At the ML-r2SCAN meta-GGA level, ScHf15Si16 [R-3m] shows a shear modulus G of 89 GPa.